Machine-learning estimates, not calculations

I4/mmm WSi2(001) on Ibam SiSe2(110)
functional: surrogate r2SCAN+rVV10
remark: this method failed a lab check: work of separation
work per unit area to separate the interface into two free surfaces: 0.41 J/m2

AgMg(110)–Ti-terminated TiB2(0001) interface
functional: surrogate r2SCAN+rVV10
remark: this method has passed no lab check, and failed one on pairs that react
reversible work per unit area to separate the interface into two free surfaces: 3.2 J/m2

orthorhombic GeSe(001)/rhombohedral KNdS2(0001)
functional: surrogate r2SCAN+rVV10
work per unit area to separate the interface into two free surfaces: 0.34 J/m2

CuPd(110) on NaTaO3(010) (orthorhombic perovskite structure)
functional: surrogate r2SCAN+rVV10
remark: this method failed a lab check: a work of adhesion's change between two substrates
reversible work per unit area to separate the interface into two free surfaces: 0.73 J/m2

Ca(111)–SnO(001) interface
functional: surrogate r2SCAN+rVV10
remark: this method failed a lab check: a work of adhesion's change between two substrates
reversible work per unit area to separate the interface into two free surfaces: 0.61 J/m2

Ce(111)–Ti-terminated Ti2SC(0001) interface
functional: surrogate r2SCAN+rVV10
remark: this method has passed no lab check, and failed one on pairs that react
reversible work per unit area to separate the interface into two free surfaces: 2.9 J/m2

fcc Ni(100)/cubic SrMg(111)
functional: surrogate r2SCAN+rVV10
work per unit area to separate the interface into two free surfaces: 2.7 J/m2

Pm-3m RuAl(111) on P63/mmc Sr(0001)
functional: surrogate r2SCAN+rVV10
work per unit area to separate the interface into two free surfaces: 2.96 J/m2

cubic InSb(110)/cubic TbNiSb(110)
functional: surrogate r2SCAN+rVV10
work per unit area to separate the interface into two free surfaces: 1.65 J/m2

cubic FeRh(110)/bcc Ta(110)
functional: surrogate r2SCAN+rVV10
work per unit area to separate the interface into two free surfaces: 4.46 J/m2

MoSi2-type TaNi2(001)/orthorhombic Ca2Si(100)
functional: surrogate r2SCAN+rVV10
remark: this method failed a lab check: work of separation
work per unit area to separate the interface into two free surfaces: 2.42 J/m2

Immm CsO(011) on Fm-3m RbI(100)
functional: surrogate r2SCAN+rVV10
work per unit area to separate the interface into two free surfaces: 0.18 J/m2

Cmce CoGe2(110) on P63/mmc Dy(0001)
functional: surrogate r2SCAN+rVV10
work per unit area to separate the interface into two free surfaces: 3.42 J/m2

Fm-3m VN(100) on P-3m1 MgBe2N2(10-11)
functional: surrogate r2SCAN+rVV10
remark: this method failed a lab check: work of separation
work per unit area to separate the interface into two free surfaces: 1.63 J/m2

rhombohedral Ni3S2(10-11)/cubic SnF3(100)
functional: surrogate r2SCAN+rVV10
remark: this method failed a lab check: work of separation
work per unit area to separate the interface into two free surfaces: 0.43 J/m2

monoclinic TaON(100)/antiperovskite K3OI(110)
functional: surrogate r2SCAN+rVV10
work per unit area to separate the interface into two free surfaces: 0.53 J/m2

antifluorite Rh2P(100)/fcc Pd(110)
functional: surrogate r2SCAN+rVV10
work per unit area to separate the interface into two free surfaces: 3.71 J/m2

hexagonal InN(11-20)/ilmenite-type CaSnO3(01-12)
functional: surrogate r2SCAN+rVV10
work per unit area to separate the interface into two free surfaces: 2.4 J/m2

tetragonal NbP(101)/monoclinic Pt5Se4(001)
functional: surrogate r2SCAN+rVV10
work per unit area to separate the interface into two free surfaces: 1.8 J/m2

cubic Yb(110)/C15 NdPt2(110)
functional: surrogate r2SCAN+rVV10
work per unit area to separate the interface into two free surfaces: 2.82 J/m2

Pnnm InS(010) on P21/c ZnAs2(010)
functional: surrogate r2SCAN+rVV10
work per unit area to separate the interface into two free surfaces: 0.69 J/m2

Al(111)–Ta2B(101) interface
functional: surrogate r2SCAN+rVV10
remark: this method has passed no lab check, and failed one on pairs that react
reversible work per unit area to separate the interface into two free surfaces: 3.69 J/m2

hexagonal Sc5Si3(10-10)/cubic CsPbF3(110)
functional: surrogate r2SCAN+rVV10
remark: this method failed a lab check: work of separation
work per unit area to separate the interface into two free surfaces: 1.39 J/m2

orthorhombic ZnGeN2(100)/HfO2(001) (Pbca)
functional: surrogate r2SCAN+rVV10
work per unit area to separate the interface into two free surfaces: 1.83 J/m2

rhombohedral Ga2O3(0001)/orthorhombic Ge2ON2(100)
functional: surrogate r2SCAN+rVV10
work per unit area to separate the interface into two free surfaces: 1.08 J/m2

P-3m1 Ge2Sb2Te5(0001) on P21/m V2O5(001)
functional: surrogate r2SCAN+rVV10
work per unit area to separate the interface into two free surfaces: 0.37 J/m2

fcc Pt(111)/fcc Th(100)
functional: surrogate r2SCAN+rVV10
work per unit area to separate the interface into two free surfaces: 5.13 J/m2

bcc Li(100)/Chevrel-phase Mo3Te4(10-11)
functional: surrogate r2SCAN+rVV10
work per unit area to separate the interface into two free surfaces: 2.02 J/m2

hexagonal Zr5Al3C(0001)/rhombohedral Sr2NI(0001)
functional: surrogate r2SCAN+rVV10
remark: this method failed a lab check: work of separation
work per unit area to separate the interface into two free surfaces: 0.84 J/m2

orthorhombic NiGe(001)/cubic ThN(100)
functional: surrogate r2SCAN+rVV10
work per unit area to separate the interface into two free surfaces: 2.19 J/m2

cubic MgAu(111)/oP10-CrB4(101)
functional: surrogate r2SCAN+rVV10
work per unit area to separate the interface into two free surfaces: 2.1 J/m2

I-43d Y2C3(100) on Pnma CsPbBr3(010)
functional: surrogate r2SCAN+rVV10
remark: this method failed a lab check: work of separation
work per unit area to separate the interface into two free surfaces: 1.35 J/m2